This document contains no calculations or measurements, only machine-learned estimates of what each named method would give. Some random noise has been added.

For the pair binding energy of the nearest-neighbour pair of a single N atom replacing Sb and the Li-on-Ga substitution in GaSb (remark: all defects neutral), ML-predicted HSE06 yields 0.9 eV.
Next is O occupying one Sb site with a single C interstitial as its nearest neighbour in zinc-blende GaSb, where ML-predicted HSE06 puts the neutral binding energy (referenced to the two isolated neutral defects, positive if pairing is favoured) at about 2.6 eV.
We consider the Se-on-S substitution directly beside Pd occupying one Mo site in monolayer MoS2 (remark: all defects neutral), for which the ML-predicted HSE06 defect-defect binding energy is 0.5 eV.
Our ML-predicted HSE06 estimate of the pair binding energy (neutral charge states, negative if unbound) for the 1NN complex of the Co interstitial with the Cl-on-Se substitution in WSe2 (P63/mmc) is about 0.30 eV.
We report the ML-predicted HSE06 defect binding energy (pair and separate parts all uncharged, positive means bound) for the first-neighbour pair formed by an extra Al atom between lattice sites and Ni at an interstitial site in Sc2O3 (Ia-3) as about 0.57 eV.
The ML-predicted HSE06 data give the neutral binding energy (referenced to the two isolated neutral defects, positive if pairing is favoured) for an interstitial Zn atom with an interstitial Au atom as its nearest neighbour in zircon, ZrSiO4 as about 2.0 eV.
The entry for the nearest-neighbour pair of Nb at a site normally held by B and Bi at a site normally held by B in BN (P63/mmc) records the ML-predicted HSE06 complex binding energy (sum of the two neutral formation energies minus that of the neutral pair) as 2.1 eV.
For the Ti_Zn substitutional defect next to Li at a site normally held by Zn in zinc-blende ZnS, the binding energy (drop in energy from two distant neutral defects to one neutral pair) expected from ML-predicted HSE06 is 3.6 eV.
We report the ML-predicted HSE06 pairwise binding energy for W at an interstitial site as a nearest neighbour of the Li_i defect in rhombohedral LaAlO3 (remark: all defects neutral) as 0.86 eV.
For reference, the ML-predicted HSE06 association energy (energy released on pairing, with all species neutral) for a single Ru interstitial and F at a site normally held by O side by side in ZrO2 is -0.17 eV.
The pair binding strength (energy by which the neutral pair lies below its separate neutral constituents) that ML-predicted HSE06 assigns to a defect pair in wurtzite BeO with the vanadium interstitial next to Re substituting for Be is about 1.8 eV.
ML-predicted HSE06 predicts the pair dissociation energy (energy needed to split the neutral pair into isolated neutral defects) for MgO (Fm-3m) in which a vacancy left by a missing O atom has captured interstitial Ni to be about 4.9 eV.
